* Co$_{83}$Al$_{10}$Ba$_{7}$ metallic glass: ML-r2SCAN meta-GGA (remark: a learned potential made the glass) ΔE$_{f}$ 0.07 eV/atom
* LaOs$_{2}$ contact to 3C-SiC(110): ML-r2SCAN meta-GGA γ$_{int}$ 1.39 J/m²
* La$_{2}$Y$_{2}$In$_{3}$CuO$_{12}$ (space group P2$_{1}$, no. 4), O vacancy ($\mathrm{V_{O}}$): ML-r2SCAN with HSE06 band edges (remark: further charges may be stable) (0/+) defect level above the top of the valence band 1.72 eV
* a-(Al$_{2}$O$_{3}$)$_{0.287}$(TiO$_{2}$)$_{0.361}$(Y$_{2}$O$_{3}$)$_{0.18}$(La$_{2}$O$_{3}$)$_{0.172}$: ML-r2SCAN meta-GGA (remark: a learned potential made the glass) static relative permittivity 17.8
* SrTiO3/La0.5Y0.5Al0.75Sc0.25O3 on NaTa0.5Sb0.5O3(001): an ML model of a dielectric-dependent hybrid + spin-orbit coupling (remark: this method failed a lab check) valence band offset (SrTiO$_{3}$ relative to La$_{0.5}$Y$_{0.5}$Al$_{0.75}$Sc$_{0.25}$O$_{3}$) 0.38 eV
* U$_{2}$H$_{2}$IBr$_{3}$ (space group P3m1, no. 156): ML-r2SCAN+rVV10 predicted bandgap energy 0.92 eV
* La$_{2}$Sn$_{5}$ contact to GaN(0001): ML-r2SCAN with HSE06 band edges (remark: this method failed a lab check) n-SBH 0.91 eV
* RhSi contact to Cd$_{2}$SeTe(001): ML-r2SCAN meta-GGA γ$_{int}$ 1.31 J/m²